{"compound": "non-crystalline Ge28.3Mg7.5O64.2", "method": "ML-r2SCAN+rVV10", "remark": "a learned potential made the glass", "Young modulus [GPa]": 66}
{"compound": "non-crystalline indium-germanium-arsenic (8 at.% In, 10 at.% Ge and 82 at.% As)", "method": "ML-r2SCAN+rVV10", "remark": "a learned potential made the glass", "Young modulus [GPa]": 36.9}